Estimates for ideal, clean interfaces

When Im-3m Na(110) on I-42m Zr3GeO8(001) is calculated with ML-predicted r²SCAN+rVV10 (remark: this method failed a lab check: work of separation), the work of separation per unit area is 1.6 J m-2. When orthorhombic ZrGe2 (010) on a cubic HoTl (111) substrate is calculated with ML-predicted r²SCAN+rVV10, the work of separation per unit area is 2.5 J m-2. We ran ML-predicted r²SCAN+rVV10 on rhombohedral MoB2 (10-14) on a CsCl-type LiTl (110) substrate and found that its work of separation per unit area is 1.9 J m-2. We ran ML-predicted r²SCAN+rVV10 on TiAl(101) on CaMoO4(112) (scheelite structure) (remark: this method failed a lab check: a work of adhesion's change between two substrates) and found that its interface separation energy is 1.7 J m-2. We ran ML-predicted r²SCAN+rVV10 on hexagonal MoN (10-10) on an orthorhombic CoB (210) substrate and found that its work of separation per unit area is 3.4 J m-2. We ran ML-predicted r²SCAN+rVV10 on Zn (0001) deposited on Ta2C (0001) (remark: this method has passed no lab check, and failed one on pairs that react) and found that its interface separation energy is 3.4 J m-2. We ran ML-predicted r²SCAN+rVV10 on rock-salt GdSb (100) on an orthorhombic Nb2B3 (111) substrate and found that its work of separation per unit area is 2.2 J m-2. We ran ML-predicted r²SCAN+rVV10 on Pnnm RuAs2(101) on Pm-3m BaZrO3(100) and found that its work of separation per unit area is 1.2 J m-2. When Al (111) deposited on Nb2O5 (111) is calculated with ML-predicted r²SCAN+rVV10 (remark: this method failed a lab check: a work of adhesion's change between two substrates), the interface separation energy is 1.1 J m-2. When rhombohedral MoB2 (10-14) on a cubic TiC (100) substrate is calculated with ML-predicted r²SCAN+rVV10, the work of separation per unit area is 2.9 J m-2. We ran ML-predicted r²SCAN+rVV10 on tetragonal Pd4S (100) on a cubic HoTl (110) substrate and found that its work of separation per unit area is 3.5 J m-2. When C15 YNi2 (100) on a hexagonal Re (10-11) substrate is calculated with ML-predicted r²SCAN+rVV10, the work of separation per unit area is 4.4 J m-2. We ran ML-predicted r²SCAN+rVV10 on orthorhombic CaAg (010) on a cubic PtSn2 (111) substrate and found that its work of separation per unit area is 1.7 J m-2. We ran ML-predicted r²SCAN+rVV10 on hexagonal YB2 (10-11) on a rhombohedral Y6WO12 (01-12) substrate (remark: this method failed a lab check: work of separation) and found that its work of separation per unit area is 2 J m-2. We ran ML-predicted r²SCAN+rVV10 on Fm-3m Mg2Ge(111) on P-3m1 Nd2O3(0001) and found that its work of separation per unit area is 0.9 J m-2. We ran ML-predicted r²SCAN+rVV10 on Pca21 HfO2(100) on R-3c IrF3(10-14) and found that its work of separation per unit area is 2.5 J m-2.